Surrogate-model predictions

Al3Sc(111) deposited on ZnO(10−10)
functional: ML-r2SCAN+rVV10
remark: this method failed a lab check: a work of adhesion's change between two substrates
ideal work of separation: 1.97 J/m^2

Cu(110)/NiB(010)
functional: ML-r2SCAN+rVV10
ideal work of separation: 2.92 J/m^2

Cmcm NbB(001) on Pnma SnSe(100)
functional: ML-r2SCAN+rVV10
remark: this method failed a lab check: work of separation
ideal work of separation: 1.74 J/m^2

Ac(111)/Dy(0001)
functional: ML-r2SCAN+rVV10
ideal work of separation: 1.66 J/m^2

YB12(110)/hexagonal CdS(11-20)
functional: ML-r2SCAN+rVV10
remark: this method failed a lab check: work of separation
ideal work of separation: 1.33 J/m^2

TiTc(100)/PdHg(101)
functional: ML-r2SCAN+rVV10
ideal work of separation: 2.89 J/m^2

Ni(111) deposited on Pd2Si(10−11)
functional: ML-r2SCAN+rVV10
remark: this method has passed no lab check, and failed one on pairs that react
ideal work of separation: 3.18 J/m^2

ErMg(111)/Ta2N(0001)
functional: ML-r2SCAN+rVV10
ideal work of separation: 3.93 J/m^2

NbPd3(112)/Al5C3N(0001)
functional: ML-r2SCAN+rVV10
remark: this method failed a lab check: work of separation
ideal work of separation: 1.98 J/m^2

Hf(10-11)/LiI(100)
functional: ML-r2SCAN+rVV10
remark: this method failed a lab check: work of separation
ideal work of separation: 0.76 J/m^2

AlP(111)B/AlAs(111)A
functional: ML-r2SCAN+rVV10
ideal work of separation: 2.83 J/m^2

Ni3N(0001)/LaCuOSe(100)
functional: ML-r2SCAN+rVV10
remark: this method failed a lab check: work of separation
ideal work of separation: 1.83 J/m^2